## aluminum containing dissolved iron at 400 kelvin
ML-r²SCAN results
free energy of segregation to grain boundaries: -0.36 eV

## Rb4NaSnWO3F9 (R3m)
ML-r²SCAN results
electron effective mass: 9.6 m_e

## ScNi₂Ga/GaAs (100) Schottky junction
ML-r2SCAN with HSE06 band edges results
remark: this method failed a lab check
electron barrier: 0.32 eV

## tetragonal ordered Sr₀.₅Ba₀.₅NaTeF (P4mm)
ML-r²SCAN results
formation energy: -2.52 eV/atom

## MgRu (P63/mmc), (10-10) surface
ML-r²SCAN results
work function: 3.44 eV

## RbTaW3Se6S2 (P-6m2)
ML-r2SCAN+rVV10 results
shear modulus: 23.9 GPa

## CaLuMgGe3Au4 (P1)
ML-r²SCAN results
plasma frequency: 3.51 eV

## ML PbI₂/Nb₂CS₂
ML-r2SCAN+rVV10 with HSE06 band edges results
remark: this method failed a lab check
electron barrier: 1.57 eV

## PrAgSn (P63mc), Ag and Sn on each other's sites, charge: 0
ML-r²SCAN results
energy to exchange two nearby atoms: 1.63 eV

## orthorhombic NbO₄Sc (Pnc2), zirconium dopant on a scandium site (Zr_Sc)
ML-r2SCAN with HSE06 band edges results
remark: further charges may be stable
transition level above valence band (+1/0): 4.19 eV

## YRh₅/AlGaAs₂ (110) Schottky junction
ML-r²SCAN results
interface energy: -0.74 J/m²

## ScPd/ZnO (0001̄) Schottky junction
ML-r²SCAN results
interface energy: -3.93 J/m²